Approximate values from a learned model (not calculations)

According to ML-r²SCAN+rVV10, a (110)-oriented surface of beryllium silicon nitride (BeSiN2) in I-42d, No. 122 has a surface formation energy of 2.9 J m-2. At the ML-r²SCAN+rVV10 level, In8TeSe10O(1-10) surface in P-1, No. 2 shows a surface formation energy of 0.4 J m-2. At the ML-DFT-r2SCAN level, CuGa3PN5(10-3) surface in P21, No. 4 shows a surface formation energy of 1.6 J m-2. At the ML-r²SCAN+rVV10 level, the (112) surface of HfAu in Cmcm shows a surface formation energy of 1.9 J m-2.